# Predictions of a model fitted to DFT for real and hypothetical materials (not calculations)

ML-r2SCAN+rVV10 run on amorphous Mg81Al19 oxide (remark: a learned potential made the glass) finished: mass density ρm = 2.97 g/cc